# Predictions of a model fitted to DFT for materials that may not exist

crystal & space group & system & theory & remark & result \\
\hline
Ga4CaBaO8 & #44 & interchange of one Ba atom and one Ca atom, charge: 0 & ML-r2SCAN & - & close anti-site pair energy 1.19 eV \\
In0.875Ga0.125As/In0.25Al0.75As0.875Sb0.125 on InAs(001) & - & - & ML-HSE06 with spin–orbit coupling & this method failed a lab check & VBO (In0.875Ga0.125As − In0.25Al0.75As0.875Sb0.125) 0.05 eV \\
PdBeSe2 & #115 & V_Be, growth conditions giving the lowest defect formation energy & ML-r²SCAN with HSE06 band edges & further charges may be stable & formation energy for EF in the middle of the band gap 1.08 eV \\
Zn2InAsO6 & C2/c & - & ML-r2SCAN & - & CBM effective mass 0.260 m_e \\
CrInZnCu3O6 & #188 & - & ML-HSE06 & - & estimated band gap Eg 2.19 eV \\
NbS2/1L-PdS2 junction & - & - & ML-r²SCAN+rVV10 & - & energy per unit area to separate the interface into unrelaxed slabs 0.31 J m⁻² \\
SnIn2Cs2P4 & #72 & (112) facet & ML-r²SCAN+rVV10 & - & ionization energy 4.10 eV \\
a-Ta0.96Hf0.04O2.48 & - & - & ML-r²SCAN+rVV10 & a learned potential made the glass & modulus of elasticity 94 GPa \\
Mg3In4Sn2 & C2/c & - & ML-r2SCAN & - & free-carrier plasma frequency 5.84 eV \\
a-ZrO2–Re3Mn interface & - & - & ML-r2SCAN & a learned potential made the glass & work per unit area to separate the interface without relaxation 2.99 J m⁻² \\
CaF2 & Pnma & interstitial F & ML-HSE06 & further charges may be stable & (1+/0) CTL above the VBM 0.89 eV \\
Mo2SeS3 & #156 & V_Se & ML-DD-RSH-CAM & further charges may be stable & acceptor ionization energy (0/1-) 0.96 eV \\
tin hexaselenohypodiphosphate (Sn2P2Se6) & #14 & O_Se, growth conditions giving the lowest defect formation energy & ML-r²SCAN+rVV10 with HSE06 band edges & further charges may be stable & formation energy for EF in the middle of the band gap 0.48 eV \\
CdIn2Se4 & Fddd & Li on Cd's site & ML-r²SCAN+rVV10 with HSE06 band edges & further charges may be stable & acceptor ionization energy (0/1-) 0.29 eV \\
CaMgCu & #189 & (10-10) facet & ML-r2SCAN & - & work function φ 2.86 eV \\
La3Au3Bi4 & I-43d & interstitial Au & ML-HSE06 & further charges may be stable & (1+/0) CTL above the VBM 0.76 eV \\
a-Lu0.7Si0.3O0.37N0.86/GaN interface & - & - & ML-r²SCAN with hybrid band edges & a learned potential made the glass; this method failed a lab check & conduction-band offset ΔEc (Lu0.7Si0.3O0.37N0.86 relative to GaN) 0.99 eV \\
Hf2Ba3Te4Se3 & #58 & - & ML-r2SCAN & without LO-TO splitting & highest optical phonon frequency at Γ 227 cm-1 \\
Rb2GeP2 & #72 & - & ML-r²SCAN+rVV10 & - & CBM effective mass 1.27 m_e \\
Mo(110)/PtSi(210) stack & - & - & ML-r²SCAN+rVV10 & this method failed a lab check & work of separation (WoS) 3.75 J m⁻² \\
Pbam Y4C5(100) on Cmce Bi2TeO6(110) & - & - & ML-r²SCAN+rVV10 with HSE06 band edges & this method failed a lab check & Schottky barrier Φn 0.01 eV \\
CuRb2Br2I2 & #64 & - & ML-r²SCAN+rVV10 & without LO-TO splitting & highest optical phonon frequency at Γ 217 cm-1 \\
antifluorite magnesium methanide & - & Li_i & an ML model of the study of a defect (r²SCAN, against HSE06's band edges) & further charges may be stable & defect formation energy E_f (EF at midgap, most favorable chemical potentials) 0.93 eV \\
rock-salt KF(100)/monoclinic Ta2O5(100) heterojunction & - & - & ML-r²SCAN+rVV10 with HSE06 band edges & - & VBO (KF − Ta2O5) -1.51 eV \\